ZrGeSiAlOxNy glass (Zr:Ge:Si:Al = 50:21:17:12, O:N = 95:5); ML-DFT-r2SCAN (remark: a learned potential made the glass); static dielectric constant: 13.8
rhombohedral LiRhO2(0001)/hexagonal WSe2(0001) stack; ML-r2SCAN+rVV10 with HSE06 band edges; valence offset (film less substrate): -0.02 eV
CuGaTeSe (space group Cc), F(Te) defect, under the most favorable growth conditions for the defect; ML-r2SCAN+rVV10 with HSE06 band edges (remark: further charges may be stable); formation energy with Fermi level in mid gap: 1.99 eV
CdGa26P26S (space group R3m), (10-14) surface; ML-r2SCAN+rVV10; ionization potential: 5.51 eV
a-Ta0.7La0.3O2.2 on a 1L-MoS2 substrate; ML-r2SCAN with hybrid band edges (remark: a learned potential made the glass; this method failed a lab check); electron barrier: 1.95 eV
FrNdHgPoTe2(0 4 1) (space group Cmcm); ML-r2SCAN+rVV10; surface energy: 0.37 J/m²
La5Tb2Sb6P (space group I4/m); ML-r2SCAN+rVV10; plasma frequency: 1.11 eV
Li2SiAg2Ge (space group R-3); ML-DFT-PBEsol; resistivity at 300 K: 29.9 μΩ cm
Hf3Zn on amorphous Al2O3; ML-DFT-r2SCAN (remark: a learned potential made the glass; this method failed a lab check); effective work function: 3.70 eV
amorphous Si81Ir19 oxynitride with 5% N; ML-r2SCAN with HSE06's shift (remark: a learned potential made the glass; this method failed a lab check); predicted Tauc gap: 4.76 eV
TiSi-terminated Ti5Si3(10−11) covered by Ag(111); ML-r2SCAN+rVV10 (remark: this method failed a lab check); work of separation: 2.29 J/m²
Ni2Zn3Al3 (space group Immm), (010) surface; ML-DFT-r2SCAN; work function: 4.59 eV